Estimates for ideal, clean interfaces

Q: What does ML-predicted r2SCAN+rVV10 give for Pnma Cr3C(010) on P4/mmm CoPt(001)?
A: The work of separation (WoS) is 5.84 J m⁻².

Task: estimate the ML-predicted r2SCAN+rVV10 result for Fm-3m Co(111) on R-3c Ga₂O₃(0001) (remark: this method failed a lab check: work of separation).
Answer: work of separation (WoS) 1.36 J m⁻²

Task: estimate the ML-predicted r2SCAN+rVV10 result for P-31c Ti₆O(0001) on Cmc2₁ Ge₂ON₂(100) (remark: this method failed a lab check: work of separation).
Answer: work of separation (WoS) 4.65 J m⁻²

Task: estimate the ML-predicted r2SCAN+rVV10 result for Pm-3m YMg(110) on R-3m KNdS2(0001) (remark: this method failed a lab check: work of separation).
Answer: work of separation (WoS) 0.31 J m⁻²

Q: What does ML-predicted r2SCAN+rVV10 give for Sc(0001) on Zr-terminated SrZrO₃(101) (remark: this method failed a lab check: a work of adhesion's change between two substrates)?
A: The interfacial cleavage energy is 1.95 J m⁻².

Task: estimate the ML-predicted r2SCAN+rVV10 result for P-62m CaAgAs(10-10) on Fm-3m NaBr(100).
Answer: work of separation (WoS) 0.54 J m⁻²

Task: estimate the ML-predicted r2SCAN+rVV10 result for Pm-3m LaPd₃(110) on I-43d Y₂C₃(110).
Answer: work of separation (WoS) 3.17 J m⁻²

Q: What does ML-predicted r2SCAN+rVV10 give for Fm-3m HfO₂(111) on I4/mmm La₂O₂Te(101)?
A: The work of separation (WoS) is 0.72 J m⁻².

Task: estimate the ML-predicted r2SCAN+rVV10 result for Pm-3m Cu₃Au(100) on I4/mmm ZrH₂(112).
Answer: work of separation (WoS) 2.46 J m⁻²

Q: What does ML-predicted r2SCAN+rVV10 give for R-3m CdCN₂(01-12) on P4/nmm Bi₂OS₂(001)?
A: The work of separation (WoS) is 0.41 J m⁻².

Task: estimate the ML-predicted r2SCAN+rVV10 result for Pnma Co₂Si(001) on P3₁21 GaPO₄(10-10) (remark: this method failed a lab check: work of separation).
Answer: work of separation (WoS) 0.95 J m⁻²

Task: estimate the ML-predicted r2SCAN+rVV10 result for P6₃/mmc NiAs(10-11) on P2₁/m ZrTe₃(001).
Answer: work of separation (WoS) 1.11 J m⁻²